README: all listed values are machine-learned estimates of what the stated method would give and should not be cited as calculations or measurements. Some random noise has been added.

For the Ti₃Pd₅/Si(110) interface with Ga substituting for Si (remark: an idealized interface), the interface segregation energy (referenced to the dopant inside the semiconductor, negative if the best interface site attracts it) at the ML-estimated r2SCAN level of theory is about -0.80 eV.
The ML-estimated HSE06 data give the Eb for neutral defects (energy cost of separating the pair) for a defect pair of Be incorporated on the Ge sublattice and Sc incorporated on the Ge sublattice in zinc-blende SiGe (atomically ordered alloy) as 0.8 eV.
For V₂C(110) coated with TiN(001), with N at a dose of 3.7e14 cm^-2 at the boundary (remark: not checked against measurements), the ML-estimated r2SCAN relaxed separation energy per unit area is about 1.3 J m-2.
In ML-estimated HSE06, the binding energy (positive if they attract) (between neutral defects) associated with the (Fe(i) + Sc(Ce)) complex in ceria (CeO2) (Fm-3m) is 1.9 eV.
